# ML estimates (not first-principles results)

When Fd-3m LaMg2(110) on F-43m GaP(110) is calculated with ML-r2SCAN+rVV10 (remark: this method failed a lab check), the interface separation energy is 2.02 J m-2.
When RaLi2Al2GeS6 in I-42m (at 300 K) is calculated with ML-r2SCAN+rVV10, the lattice thermal conductivity without isotope scattering is 1.27 W/(m K).
When AlB2-type YSi$_{2}$(10$\bar{1}$0) on top of Pt(100) is calculated with ML-r2SCAN+rVV10 (remark: this method failed a lab check), the interface separation energy is 5.50 J m-2.
We ran ML-r2SCAN on HfIn$_{5}$LaPd$_{2}$Pt$_{2}$ in Ima2, #46 and found that its predicted E$_{g}$ is 0.00 eV.
When the (100) surface plane of MnRhSi$_{4}$ in I2$_{1}$3, #199 is calculated with ML-r2SCAN, the WF is 4.54 eV.
We ran ML-r2SCAN on the (010) surface of YSI in Cmcm and found that its ionization energy is 6.60 eV.
We ran ML-PBEsol on a neutral vacancy on the Cu sublattice in Au$_{3}$CuY$_{2}$ in P6/mmm, #191 (μ_Cu at the Cu-rich limit) and found that its defect formation energy is 0.58 eV.
When CdIr$_{2}$Pd$_{2}$Y$_{2}$ in Cm, #8 is calculated with ML-r2SCAN, the Drude plasma energy ħΩ_p is 3.15 eV.